Formula  Symmetry  Theory  Estimated bandgap energy [eV]
Ca2Zn3W2Se5O5  Cm, no. 8  ML-hybrid DFT (HSE06)  1.60
Mn2P3  C2/m, no. 12  ML-hybrid DFT (HSE06)  0.00